Within ML-r2SCAN, a-(ZnO)0.626(SiO2)0.257(In2O3)0.117 (remark: a learned potential made the glass) is found to have a static dielectric constant of 11.2.

ErSi on F-terminated diamond(110) was studied in ML-r2SCAN, where its interface energy equals -4.53 J/m².

Within ML-r2SCAN, CuSn(PO4)2 in P21/m, monoclinic is found to have a predicted band gap of 1.77 eV.

Cs5Ge3 in P6222, hexagonal was studied in ML-r2SCAN, where its shear modulus equals 4.83 GPa.

a-(Y2O3)0.573(Ta2O5)0.155(SiO2)0.182(La2O3)0.091 was studied in an ML model of a learned potential, where its density equals 5.58 g/cm³.

Ca3Y3ScAlB2 in Cm, monoclinic was studied in ML-r2SCAN (remark: without LO-TO splitting), where its top optical phonon equals 545 cm⁻¹.

ScHfC2N5 in Cmcm, orthorhombic was studied in ML-r2SCAN, where its electronic permittivity by r2SCAN equals 5.54.

Within an ML model of a dielectric-dependent hybrid + spin-orbit coupling, a PbZrxHf1−xO3 (x = 0.5)/BaSnxTi1−xO3 (x = 0.25) heterostructure on Ba0.5Sr0.5ZrO3(001) (remark: this method failed a lab check) is found to have a hole barrier from the first layer into the second of 0.61 eV.

Within ML-r2SCAN, Fr2RuO4 in Pnma, orthorhombic is found to have a mean electron mass of 14.3 electron masses.

a cubic Xe (100)/trigonal SrMg2As2 (10-11) stack was studied in ML-r²SCAN+rVV10 (remark: this method failed a lab check), where its work of separation equals 0.14 J/m².

the a-SiO2/a-HfO2 heterostructure with a ternary oxide interlayer of 75 cation% Pb and 25 cation% Zr was studied in ML-r2SCAN (remark: a learned potential made the glass; this method failed a lab check; the HfO2 is largely crystalline), where its threshold shift equals -0.726 V.

Within ML-r2SCAN, Hf in dilute solid solution in bcc rhenium is found to have a heat of solution from its element of -0.58 eV.